Estimates, from a fitted model

ML-estimated formation enthalpy per atom [eV/atom]:
NdO3Y, -3.8
GeSn2, 0.01
ZrGe (Pnma), -0.9
SrTi, 0.10
Ba3Bi2, -1.1
Tl3P2Cl9, -0.9
Au2CaCl14Sb2, -1.0
rubidium arsenate, -2.0
BaCl4IY, -2.6
AuO14P5 (P21/c), -2.0
Ir7Si, -0.17
DyGa66, -0.08
Sc2InH9, -0.24
BrF2LiO2, -1.1
indium(III) chloride, -1.4
BrCl2Tl, -0.74
BaRe2O8, -2.1
Co8Rh, -0.02
As4Pt3, -0.39
As0.86Ga0.14, -0.10
FeVScSn2, -0.37
PH5, 0.05
BaDy4H4O4S, -2.5
Mg3TeO6, -2.5